ML PbI<sub>2</sub>/Co(0001) interface by ML-r2SCAN+rVV10 => W<sub>ad</sub> (unrelaxed) 0.59 J/m^2
monolayer antimonene on Bi(01-12) by ML-r2SCAN+rVV10 => W<sub>ad</sub> (unrelaxed) 0.34 J/m^2